Surrogate-model predictions

* m-HfO2, Hf_O–La_Hf: ML-HSE06 hybrid DFT binding energy (Hf_O^0 + La_Hf^- → (Hf_O-La_Hf)^-, positive = bound) 0.76 eV
* 4H-SiC (P63mc), La on Si's site next to Sc on Si's site: surrogate HSE06 hybrid DFT binding energy (E_F = E_v + E_g/2, positive = bound) -0.35 eV
* bixbyite In2O3, P_In–Cl_i: estimated HSE06 hybrid DFT binding energy (P_In^2+ + Cl_i^+ → (P_In-Cl_i)^3+, positive = bound) -0.14 eV